# Values estimated by a neural network for possibly hypothetical materials

## yttrium iridium telluride Y₆IrTe₂ (P6̄2m)
ML-r2SCAN results
plasma energy: 1.94 eV

## Al₁₆Au₇CoPd₇Zn (I4/mmm)
ML-r2SCAN results
plasma energy: 5.84 eV

## Au₄IrPd₂SiZn₃ (P4/mmm)
ML-r2SCAN results
plasma energy: 5.67 eV

## Sc-Ru-In compound Sc₂Ru₂In (Immm)
ML-r2SCAN results
plasma energy: 3.75 eV

## nickel palladium gallium telluride NiPd₂GaTe₂ (P6₃/mmc)
ML-r2SCAN results
plasma energy: 4.19 eV

## Al2PtSn (P4/mmm)
ML-r2SCAN results
plasma energy: 7.41 eV

## Ti-In-Bi compound Ti₈In₂Bi (C2/m)
ML-r2SCAN results
plasma energy: 1.24 eV

## bismuth indium telluride BiInTe₂ (R3m)
ML-r2SCAN results
plasma energy: 0.68 eV